Estimates, from a fitted model

Columns: ML-estimated average atomic volume [Å³]; ML-estimated linear thermal expansion coefficient [10⁻⁶/K]; ML-estimated melting temperature [K]; ML-estimated compression modulus [GPa]
MoK₃I₇: 40.3, 33, 703, 11.3
WInNa₂O₆: 12.20, 15, 1525, 114
TlMn₃Ge [Pm3̄m]: 16.25, 19, 1182, 76
PrBaGe₂S₆: 24.3, 12, 1333, 43.8
SmIO: 24.8, 18, 1731, 38.2
Na5CdSO2: 18.33, 24, 1123, 39.3
VSeO₃F: 12.98, 18, 888, 42.1
CsCa₀.₉₈Tm₀.₀₂Cl₀.₇₉Br₂.₂₁: 35.4, 34, 1073, 19.3
Rb3Nb2AgSe12: 29.5, 26, 927, 19.0
Sr2RbTe3BBr2: 34.8, 25, 964, 18.9
MnAsRu₀.₂Rh₀.₈: 14.89, 13, 1360, 124
Cs2MoBr6: 34.0, 35, 844, 12.2
Mg₀.₅₁Fe₂.₄₉O₄: 10.50, 9, 1783, 186
CsH₄C₇N₃O: 12.54, 29, 596, 12.7
AlH₁₅C₅N₇: 9.59, 27, 406, 11.1
NiCo₄AlS₈: 15.43, 11, 1404, 110
TlIn5Te7: 33.1, 15, 922, 24.7
HgGe₂S₅: 24.2, 12, 812, 23.1
RuSrF₆: 13.12, 17, 927, 49.6
V₂Te₅: 25.5, 16, 1038, 37.3
GaH8C4Br3O: 14.45, 30, 351, 8.8
SrKS₂O₉: 13.73, 27, 934, 37.7
YbCo2Pt3 [C2/m]: 15.76, 11, 1741, 177
Cd₂Cs₂H₂I₄Br₂O: 33.6, 29, 604, 11.8
Cs₂AgBiBr₅.₉I₀.₁: 36.4, 25, 818, 23.6
Li₂PLu [F4̄3m]: 17.12, 19, 1419, 52
Sn₃ZnO₆: 13.21, 10, 1420, 117
BiNbS₂O₈: 13.74, 12, 984, 44.2
NdHI₄O₁₂: 14.81, 24, 778, 35.5
TiMn₀.₉₄Cu₀.₀₆O₄: 10.45, 6.4, 1661, 165
Eu₂KF₇: 14.94, 18, 1263, 59
TiH₆O₃F₃: 9.22, 23, 425, 22.7